{"formula": "a-In2O3–ZnO–Ga2O3–SnO2 (39.3 mol% In2O3, 40 mol% ZnO, 8.9 mol% Ga2O3, 11.9 mol% SnO2)", "xc": "ML-r2SCAN+rVV10", "remark": "a learned potential made the glass", "Young's modulus [GPa]": 108}
{"formula": "potassium hexafluorostannate", "sg": "P-3m1, no. 164", "case": "for T = 300 K", "xc": "ML-r2SCAN meta-GGA", "lattice thermal conductivity without isotope scattering [W/m-K]": 0.95}
{"formula": "LiAg3Ir2O6", "sg": "C2/m, no. 12", "xc": "ML-r2SCAN meta-GGA", "remark": "without LO-TO splitting", "top zone-centre optical mode [cm-1]": 636}
{"formula": "K3Rb2Na10Ag5O10", "sg": "Cmcm, no. 63", "xc": "ML-r2SCAN meta-GGA", "electron band mass [mₑ]": 0.80}
{"formula": "Rh6CoRu (021)", "sg": "Cmmm, no. 65", "xc": "ML-r2SCAN meta-GGA", "γ_surf [J/m²]": 2.57}
{"formula": "K3LaGa2Ir4", "sg": "R-3m, no. 166", "xc": "ML-r2SCAN meta-GGA", "shear modulus [GPa]": 13.8}
{"formula": "Pt3Sn(111) on antifluorite-structured lithium oxide (110)", "xc": "ML-r2SCAN+rVV10", "remark": "this method failed a lab check", "work of separation (WoS) [J/m²]": 1.21}
{"formula": "Sr0.5Pb0.5HfO3/Sr0.5Pb0.5Sn0.75Ge0.25O3 on LaAl0.75Lu0.25O3(001)", "xc": "an ML model of a dielectric-dependent hybrid + SOC", "remark": "this method failed a lab check", "conduction-band edge of Sr0.5Pb0.5Sn0.75Ge0.25O3 above that of Sr0.5Pb0.5HfO3 [eV]": -1.34}